ML estimates for known or invented materials:

Compound, Symmetry, Case, Functional, Result
Bi3AuC6N12, P-1, -, ML-r2SCAN meta-GGA, "lattice contribution to the thermal conductivity at 300 K (directional average, single isotope per element, r2SCAN + BTE) 1.4 W/mK"
Pb2GaSbO6, Fmm2, -, ML-r2SCAN meta-GGA, "lattice contribution to the thermal conductivity at 300 K (directional average, single isotope per element, r2SCAN + BTE) 1.4 W/mK"
YFeSiO5, C2/c, at 300 K, ML-r2SCAN meta-GGA, lattice thermal conductivity κl in the absence of isotopic disorder 4 W/mK
Li6US6, R-3m, temperature: 300, ML-r²SCAN+rVV10, "lattice contribution to the thermal conductivity at 300 K (directional average, single isotope per element, r2SCAN + BTE) 5 W/mK"
GaSnSbO6, Cmmm, -, ML-r2SCAN meta-GGA, "lattice contribution to the thermal conductivity at 300 K (directional average, single isotope per element, r2SCAN + BTE) 27 W/mK"
SrMg2Sc2Ti2O10, P-1, at 300 K, ML-r2SCAN meta-GGA, lattice thermal conductivity κl in the absence of isotopic disorder 4 W/mK
TiSnO4, I-4m2, at 300 K, ML-r2SCAN meta-GGA, lattice thermal conductivity κl in the absence of isotopic disorder 9 W/mK
La4N2Te2Se, P1, at 300 K, ML-r²SCAN+rVV10, lattice thermal conductivity κl in the absence of isotopic disorder 2.5 W/mK